* monolayer HfSe2 supported on Au(100): ML-r2SCAN+rVV10 rigid work of separation 0.7 J/m^2
* monolayer MoSi2N4 supported on HfSiS: ML-r2SCAN+rVV10 rigid work of separation 0.3 J/m^2
* monolayer PtTe2 on Mg(0001): ML-r2SCAN+rVV10 rigid work of separation 0.7 J/m^2
* monolayer PbI2 on Pb(111): ML-r2SCAN+rVV10 rigid work of separation 0.3 J/m^2
* monolayer BiOBr on VTe2: ML-r2SCAN+rVV10 rigid work of separation 0.2 J/m^2
* monolayer BiOCl on VTe2: ML-r2SCAN+rVV10 rigid work of separation 0.2 J/m^2
* monolayer GeS on In(001): ML-r2SCAN+rVV10 rigid work of separation 0.5 J/m^2
* monolayer ZrSe2 supported on 1T-TaSe2: ML-r2SCAN+rVV10 rigid work of separation 0.3 J/m^2
* monolayer GeS on Ag(100): ML-r2SCAN+rVV10 rigid work of separation 0.8 J/m^2
* monolayer SnO supported on Rh(111): ML-r2SCAN+rVV10 rigid work of separation 2.3 J/m^2
* monolayer PtSe2 supported on PdTe2: ML-r2SCAN+rVV10 rigid work of separation 0.3 J/m^2
* monolayer MoSe2 supported on NbSe2: ML-r2SCAN+rVV10 rigid work of separation 0.3 J/m^2
* monolayer ZrSe2 on Zn(0001): ML-r2SCAN+rVV10 rigid work of separation 0.6 J/m^2
* monolayer ZrNCl supported on Td-WTe2: ML-r2SCAN+rVV10 rigid work of separation 0.2 J/m^2
* monolayer GeS supported on ZrN(100): ML-r2SCAN+rVV10 rigid work of separation 1.4 J/m^2
* monolayer Bi2Te3 on Rh(100): ML-r2SCAN+rVV10 rigid work of separation 3.1 J/m^2